- ZnAuF<sub>7</sub> in Imma: ML-r²SCAN electron band mass 2.23 m₀
- BaCa<sub>3</sub>Zr<sub>4</sub>O<sub>12</sub> in P4/mmm: ML-r²SCAN electron band mass 0.64 m₀
- Sr3AgTeAsS4 in P-1: ML-r²SCAN+rVV10 electron band mass 0.65 m₀
- Y<sub>3</sub>Cu<sub>3</sub>O<sub>8</sub> in Cmc2<sub>1</sub>: ML-r²SCAN+U electron band mass 2.25 m₀
- CaMg<sub>2</sub>Cl<sub>6</sub> in Pbca: ML-r²SCAN electron band mass 0.52 m₀
- orthorhombic SrCuO<sub>2</sub>: ML-r²SCAN electron band mass 3.2 m₀
- CsNiInF<sub>6</sub> in Imma: ML-r²SCAN+U+rVV10 electron band mass 0.59 m₀
- La<sub>2</sub>WO<sub>6</sub> in Pmn2<sub>1</sub>: ML-r²SCAN electron band mass 2.46 m₀
- CoOF in Pmmn: ML-r²SCAN+U+rVV10 electron band mass 1.60 m₀
- CsGdHgS<sub>3</sub> in Cmcm: ML-r²SCAN+rVV10 electron band mass 0.38 m₀
- La<sub>8</sub>Ti<sub>3</sub>C<sub>9</sub>N<sub>24</sub> in C2/c: ML-r²SCAN+rVV10 electron band mass 2.46 m₀
- InGa<sub>3</sub>Se<sub>5</sub> in P3m1: ML-r²SCAN+rVV10 electron band mass 0.239 m₀